Approximate values: calculated results with some random noise added.

Method: approximate r2SCAN; property: segregation energy from bulk Si; structure: substitutional Zn on Ge or Si sites at the Si0.75Ge0.25/Si(001) interface (1.69·10¹⁴ at./cm²) (remark: the alloy is an ordered stand-in); value: -0.29 eV.
The approximate HSE06 result for the pair binding energy (positive = bound) for neutral pair from neutral constituents of F substituting for O paired with Sn substituting for Ga (FO–SnGa) in monoclinic Ga2O3 is 0.2 eV.
Property: (0/-) acceptor level below the conduction band; system: Be substituting for Si paired with Be substituting for Si (BeSi–BeSi) in 4H-SiC (P6_3mc) (remark: Be_Si–Be_Si(0) may not be converged; Be_Si–Be_Si can rearrange into a lower defect); approximate HSE06 value: about 2.6 eV.
The approximate HSE06 value of the pair binding energy (positive = bound) for neutral pair from neutral constituents for Al substituting for B paired with a B-on-N antisite defect (AlB–BN) in h-BN is 0.3 eV.
Next is As on Si's site next to As on Si's site in zinc-blende SiGe (F-43m, an ordered alloy) (remark: As_Si–As_Si(+2) can rearrange into a lower defect; As_Si–As_Si can rearrange into a lower defect), where approximate r2SCAN puts the (2+/+) double donor level above the valence band at 0.42 eV.
